Machine-learning estimates, not calculations

Q: What does estimated r²SCAN give for the Re–vacancy pair moving on the W sublattice in tungsten (Im-3m, cubic) (bcc)?
A: The migration barrier is 2.05 eV.

Task: estimate the surrogate HSE result for migration of the vanadium interstitial in silicon carbide (F-43m, cubic) (3C, +2 charge state).
Answer: migration barrier 2.8 eV

Q: What does surrogate r²SCAN give for migration of the Mo interstitial in zirconia (P4_2/nmc, tetragonal) (tetragonal, +3 charge state)?
A: The migration barrier is 2.41 eV.

Q: What does ML-estimated r²SCAN give for Ag migration by the interstitial mechanism in Si (Fd-3m) (diamond-cubic, charge 0)?
A: The migration barrier is 0.36 eV.

Task: estimate the ML-predicted r²SCAN result for the Lu–vacancy pair moving on the Ti sublattice in titanium disilicide (Fddd, orthorhombic) (C54).
Answer: migration barrier 4.1 eV

Task: estimate the surrogate r²SCAN result for migration of the Mo interstitial in aluminum arsenide (F-43m, cubic) (zinc-blende, +1 charge state).
Answer: migration barrier 1.45 eV

Q: What does ML-estimated r²SCAN give for migration of the Ru interstitial in zinc selenide (F-43m, cubic) (zinc-blende, +1 charge state)?
A: The migration barrier is 0.78 eV.

Q: What does estimated r²SCAN give for Fe migration by the interstitial mechanism in BeO (P63mc) (wurtzite, charge +2)?
A: The migration barrier is 1.7 eV.